Machine-learning estimates for materials that may not exist (not calculations):

ML-PBEsol+SOC run on Rh3BSb (P-1) finished: intrinsic resistivity at 300 K = 42.5 μΩ-cm
ML-r2SCAN run on CaLa8YAl8Ag4 (P4/m) finished: intrinsic resistivity at 300 K = 149 μΩ-cm
ML-r2SCAN run on SrScGe (strontium scandium germanide) (P4/nmm) finished: intrinsic resistivity at 300 K = 91 μΩ-cm
ML-r2SCAN run on CdBi4SbAs (P-4m2) finished: intrinsic resistivity at 300 K = 75 μΩ-cm
ML-r2SCAN run on ErNi2P2 (erbium nickel phosphide) (I4/mmm) finished: intrinsic resistivity at 300 K = 16.9 μΩ-cm
ML-r2SCAN run on CaFe4B4 (P42/n) finished: intrinsic resistivity at 300 K = 104 μΩ-cm
ML-r2SCAN run on CuMg2N2 (copper magnesium nitride) (I4/mmm) finished: intrinsic resistivity at 300 K = 26.6 μΩ-cm
ML-PBEsol run on Ac5Pd2O12 (C2/m) finished: intrinsic resistivity at 300 K = 143 μΩ-cm
ML-r2SCAN run on intermetallic ScAgHf (Pnma) finished: intrinsic resistivity at 300 K = 80 μΩ-cm
ML-r2SCAN run on PtAu2Sb6 (platinum gold antimonide) (P-31m) finished: intrinsic resistivity at 300 K = 25.1 μΩ-cm
ML-r2SCAN run on LuSc2Cd2Ni4 (Immm) finished: intrinsic resistivity at 300 K = 19.6 μΩ-cm
ML-r2SCAN run on Ti2NbCrSe4S3 (Pmm2) finished: intrinsic resistivity at 300 K = 128 μΩ-cm
ML-r2SCAN run on intermetallic Ca3Y8Ni2Rh (R-3m) finished: intrinsic resistivity at 300 K = 82 μΩ-cm
ML-r2SCAN run on PRu (P2_12_12_1) finished: intrinsic resistivity at 300 K = 99 μΩ-cm
ML-PBEsol run on YPdN2 (yttrium palladium nitride) (Amm2) finished: intrinsic resistivity at 300 K = 52 μΩ-cm
ML-PBEsol run on intermetallic SrAu2 (I4/mmm) finished: intrinsic resistivity at 300 K = 12.6 μΩ-cm